Approximate values from a learned model for real and hypothetical materials.

NiSb (10-10) [P63/mmc] on top of Cu2CdGeTe4 (001) [I-42m] by ML-r2SCAN+rVV10 with HSE06 band edges (remark: this method failed a lab check) → Schottky barrier Φ_p 0.2 eV
Cd9Hg2S6Cl10 (P31m) by ML-r2SCAN+SOC → conduction-band spin-splitting coefficient α 0.073 eV Å
Rb2OSeCl4 (Cmcm) by ML-r2SCAN and r2SCAN+rVV10 → electronic polarizability 22 Å³ per formula unit
Li4Ca2ThAs4 (Immm) by ML-r2SCAN+SOC → valence-band spin-splitting constant 0.000 eV Å